Learned estimates of DFT results (not simulated directly)

Calculations on amorphous Si62Al27Ti11 oxynitride with 7% N with an ML model of a learned potential yield a mass density (ρ) of 2.47 g cm⁻³.

With ML-DFT-r2SCAN, we obtain for an isolated Te solute atom in Pd a ΔH$_{sol}$ (elemental solute reference) of -0.84 eV.